Machine-learning estimates, not calculations

Q: What does ML-r²SCAN+rVV10 give for tetragonal MoSi2 (110) on monoclinic PbTi3O7 (001) (remark: this method failed a lab check: work of separation)?
A: The interfacial work of separation is 1.31 J/m2.

Task: estimate the ML-r²SCAN+rVV10 result for cubic Laves phase HfMo2 (111) on tetragonal Hf2Ge (112).
Answer: interfacial work of separation 5.43 J/m2

Q: What does ML-r²SCAN+rVV10 give for α-Ta (111) on tetragonal TlSe (100) (remark: this method failed a lab check: work of separation)?
A: The interfacial work of separation is 2.84 J/m2.

Task: estimate the ML-r²SCAN+rVV10 result for orthorhombic IrGe (001) on anti-ThCr2Si2-type Gd2BiO2 (101).
Answer: interfacial work of separation 1.65 J/m2